We used a machine-learned model to estimate what the named method would give for every value below; these are not calculations or measurements. Some random noise has been added.

ML-HSE06 | Sb occupying one Zr site immediately neighbouring a vacant O site in HfZrO4 (Pc) | neutral binding energy (referenced to the two isolated neutral defects, positive if pairing is favoured) | 1.7 eV
For reference, the ML-r2SCAN impurity-modified work of separation for the Sb(0001)-on-CoSi2(111) (fluorite structure) interface carrying 0.43 ML of Cr (remark: not checked against measurements) is 0.7 J/m2.
ML-r2SCAN puts the dopant segregation energy (positive if the dopant prefers the semiconductor interior to every interface site) for the Ga-on-Si substitution where RhSn2 meets Si(001) (remark: an idealized interface) at -1.1 eV.
ML-HSE06 puts the defect-defect binding energy for the N interstitial immediately neighbouring the S_Ge substitutional defect in Ge (Fd-3m) (remark: all defects neutral) at 2.1 eV.
Applied to the nearest-neighbour pair of substitutional Sb on the N site and Sb on the B sublattice in cubic BN, ML-HSE06 gives the binding energy (drop in energy from two distant neutral defects to one neutral pair) as about -1.7 eV.
For interstitial Na at the boundary between Ge(001) and a film of amorphous TiZrO4 (remark: an idealized interface; a learned potential made the glass), the segregation energy per atom (most stable interface position minus a position inside the semiconductor) expected from ML-r2SCAN is -2.4 eV.
The pair binding energy (energy of the isolated neutral defects minus that of the neutral pair) that ML-HSE06 assigns to Si containing interstitial Cu and one W atom in an interstitial position as nearest neighbours is 0.7 eV.
According to ML-r2SCAN, the segregation energy (best interface site versus semiconductor bulk, negative values favour pile-up) for the Zr_i defect at the interface of Rh2Ge on Si(001) (remark: an idealized interface) equals -3.5 eV.
If ML-HSE06 is used for the first-neighbour pair formed by substitutional B on the Si site and a single Au interstitial in SiGe (F-43m), the resulting binding energy (neutral pair relative to its separate neutral parts, positive if bound) is 0.93 eV.
Estimated segregation energy (negative when the best interface site is more stable than a site inside the semiconductor) for one W atom in an interstitial position at the Si(001) face beneath a layer of alpha-FeSi2 (remark: an idealized interface) (ML-r2SCAN): -2.7 eV.
